Provenance: each value below was estimated by a machine-learned model emulating the named method, and none was calculated or measured. Some random noise has been added.

As for Sb on Sr's site next to Sc on Sr's site in tetragonal SrTiO3 (I4/mcm), the binding energy for neutral defects (energy released on pairing) with ML-predicted HSE06 comes out at about 0.8 eV.
As for Se on Si's site next to Sr on Si's site in zinc-blende SiGe (F-43m, an ordered alloy), the binding energy (positive if they attract) (between neutral defects) with ML-predicted HSE06 comes out at 1.7 eV.
The value we adopt for the ML-predicted HSE06 binding energy (neutral pair from neutral constituents, > 0 is attractive) of the P–Y complex (P_Si–Y_Si) in elemental silicon-I is 2.07 eV.
When Pd on Si's site next to interstitial N in α-quartz SiO2 (P3221) is treated with ML-predicted HSE06, the binding energy (positive if they attract) (between neutral defects) is 3.8 eV.
With ML-predicted r2SCAN, the energy of segregation (dopant at the optimal interface site minus dopant in the semiconductor) for C at a site normally held by Ge at an interface site in the C49-TiSi2/germanium(111) stack (remark: an idealized interface) is -0.64 eV.
Checked the ML-predicted HSE06 E_bind for neutral pair from neutral constituents (energy released on pairing) for the Mo_i–Ni_i pair in indium phosphide and got 0.77 eV.
As for the silver(001)/vanadium carbide (001) interface with 2.6 Cr atoms per square nanometre (remark: not checked against measurements), the relaxed adhesion energy (work per area to split the interface, minimized over which surface keeps the impurity) with ML-predicted r2SCAN comes out at 1.20 J/m2.
At the ML-predicted r2SCAN+rVV10 level, the relaxed work of separation (cost per unit area of detaching the film, with the impurity on the more favourable face) for molybdenum(110) on yttrium fluoride (010) with C at 4.8 atoms per nm² between them (remark: this method failed a lab check: a work of adhesion's change between two substrates) is about 0.5 J/m2.
The value we adopt for the ML-predicted HSE06 binding energy of the complex for neutral defects (positive if bound) of interstitial vanadium paired with substitutional Zr in diamond cubic Si (Fd3̄m) is 1.45 eV.
ML-predicted r2SCAN energy of segregation (dopant at the optimal interface site minus dopant in the semiconductor) for an interface between rhodium silicide (FeSi type) and SiGe(001) containing an interstitial Mo atom (remark: an idealized interface): -2.53 eV.
Based on ML-predicted r2SCAN, the segregation energy per atom (most stable interface position minus a position inside the semiconductor) for one In atom in place of a host Si atom at the interface that silicon(111) forms with BeAu (relaxed from COD 1510595) (remark: an idealized interface) is estimated at -0.87 eV.
For the B-Zr pair (B_i–Zr_Zn) in zinc oxide (ZnO), we find the ML-predicted HSE06 E_bind (neutral pair from neutral constituents, energy cost of separating the pair) to be about 0.38 eV.
Turning to the Ca–H complex (Ca_Hf–H_i) in monoclinic HfO2, the ML-predicted HSE06 E_bind for neutral defects (positive = bound) amounts to 5.1 eV.
Property: pair binding energy (neutral charge states, negative if unbound); system: one Pt atom adsorbed on the sheet in the first coordination shell of H occupying one Se site in tungsten diselenide monolayer; ML-predicted HSE06 value: 2.90 eV.
Evaluating the defect-defect binding energy for F occupying one Se site paired with Cr on the W sublattice at nearest-neighbour distance in tungsten diselenide monolayer (remark: all defects neutral) with ML-predicted HSE06 gives about 1.8 eV.
Note on P on S's site next to Re on W's site in 2H-WS2 (P63/mmc): binding energy E_b (neutral pair from neutral constituents, positive = bound) with ML-predicted HSE06 is 0.92 eV.
As for the Sr-Zn pair (SrW–ZnW) in 2H-tungsten diselenide, the complex binding energy (neutral defects, positive means attraction) with ML-predicted HSE06 comes out at 0.7 eV.
